Estimates for ideal, clean interfaces

Bi4Se3(0001) covered by YPt3(111) / ML-predicted r²SCAN+rVV10 / ideal work of separation (W_sep) 1.67 J/m²
B(10-11) covered by Ba4As2O(101) / ML-predicted r²SCAN+rVV10 / ideal work of separation (W_sep) 1.69 J/m²